Machine-learning estimates for known or invented materials (not simulated directly):

When Sr3Se2S (P-3m1) is calculated with ML-HSE06, the electronic permittivity is 4.52.

We ran ML-r2SCAN on C10H10F6N2Ti (No. 72) and found that its electronic permittivity by r2SCAN is 2.68.